Estimates, from a fitted model

Columns: ML-estimated forbidden gap [eV]; ML-estimated Young modulus [GPa]; ML-estimated enthalpy of formation [eV/atom]
Na6W6Se2S25 1.98 24 -0.67
B6IK3S10 3.24 28 -0.83
Al3Cd9Ga2Sb2P9 1.32 79 -0.31
Sr3SmInSe6 2.28 61 -1.87
Ba3LiTmCl3F7 8.19 64 -3.76
AgNdI3 2.56 27 -1.26
monoclinic MnH0.2I0.8O2 (P21/c) 2.69 56 -1.34
Ca3In8As2P8 1.18 79 -0.60
RbCd4In5Te12 1.37 31 -0.50
Pr2Cu2O5 1.62 150 -2.43
NbCu3Se1.1S2.9 2.37 65 -0.68
Sn0.42Al0.58O2 4.87 290 -2.60
MgSeI 2.67 32 -1.06
SrAlGaSe4 3.23 53 -1.36
PbTaNO2 1.59 280 -1.76
K7Te3Br18Cl 2.08 18 -1.18